# Estimates from a network trained on simulations for materials that may not exist (not first-principles results)

## V<sub>4</sub>Re<sub>5</sub>AgMo<sub>6</sub> [No. 166]
ML-r²SCAN results
hyperbolic spectral bandwidth Δ(ħω): 0.00 eV

## Ba3Nb12Ag9PRh2 [P-31m]
ML-r²SCAN results
hyperbolic spectral bandwidth Δ(ħω): 0.00 eV

## ScMgSn [No. 139]
ML-r²SCAN results
hyperbolic spectral bandwidth Δ(ħω): 0.00 eV

## Bi<sub>4</sub>SnSe<sub>3</sub> [No. 139]
ML-r²SCAN results
hyperbolic spectral bandwidth Δ(ħω): 0.00 eV

## MnFGe<sub>2</sub> [No. 63]
ML-r²SCAN results
hyperbolic spectral bandwidth Δ(ħω): 0.10 eV

## CaLa<sub>10</sub>Al<sub>2</sub>Pd<sub>4</sub> [No. 1]
ML-r²SCAN results
hyperbolic spectral bandwidth Δ(ħω): 0.00 eV

## Al<sub>15</sub>Te<sub>19</sub> [No. 167]
ML-r²SCAN results
hyperbolic spectral bandwidth Δ(ħω): 0.01 eV

## Sc4Ag2Ga5 [P2/m]
ML-r²SCAN results
hyperbolic spectral bandwidth Δ(ħω): 0.00 eV

## SrPdGa<sub>3</sub> [No. 107]
ML-r²SCAN results
hyperbolic spectral bandwidth Δ(ħω): 0.00 eV

## Hf6NiB3Ru10 [Imm2]
ML-r²SCAN results
hyperbolic spectral bandwidth Δ(ħω): 0.00 eV

## Sr<sub>2</sub>GaSnS<sub>5</sub> [No. 36]
ML-r²SCAN results
hyperbolic spectral bandwidth Δ(ħω): 0.35 eV

## YRh2Ga2 [C2/m]
ML-r²SCAN results
hyperbolic spectral bandwidth Δ(ħω): 0.00 eV

## Ti<sub>2</sub>VNi<sub>3</sub> [No. 164]
ML-r²SCAN results
hyperbolic spectral bandwidth Δ(ħω): 0.00 eV

## La<sub>2</sub>In<sub>9</sub>Ga<sub>24</sub>Sn<sub>6</sub> [No. 74]
ML-r²SCAN results
hyperbolic spectral bandwidth Δ(ħω): 0.00 eV

## WCr8 [I4/mmm]
ML-r²SCAN results
hyperbolic spectral bandwidth Δ(ħω): 0.00 eV

## Ag<sub>2</sub>ScZr<sub>3</sub>Pt<sub>6</sub> [No. 12]
ML-r²SCAN results
hyperbolic spectral bandwidth Δ(ħω): 0.00 eV

## La<sub>7</sub>In<sub>3</sub>BiTe<sub>9</sub> [No. 53]
ML-r2SCAN+rVV10 results
hyperbolic spectral bandwidth Δ(ħω): 0.17 eV

## Sc3Au3CuSi2 [P-62m]
ML-r²SCAN results
hyperbolic spectral bandwidth Δ(ħω): 0.00 eV

## La<sub>2</sub>In<sub>8</sub>Ga [No. 123]
ML-r²SCAN results
hyperbolic spectral bandwidth Δ(ħω): 0.00 eV

## Rh2Mo [C2/m]
ML-r²SCAN results
hyperbolic spectral bandwidth Δ(ħω): 0.00 eV

## Hf<sub>2</sub>SiN<sub>2</sub> [No. 12]
ML-r²SCAN results
hyperbolic spectral bandwidth Δ(ħω): 0.14 eV

## BaAuAs2 [Cmcm]
ML-r²SCAN results
hyperbolic spectral bandwidth Δ(ħω): 1.01 eV

## SrHo<sub>2</sub>Al<sub>5</sub>Ni<sub>3</sub>Ge<sub>4</sub>Rh [No. 115]
ML-r²SCAN results
hyperbolic spectral bandwidth Δ(ħω): 0.00 eV

## BaSrMg<sub>2</sub> [No. 26]
ML-r²SCAN results
hyperbolic spectral bandwidth Δ(ħω): 0.00 eV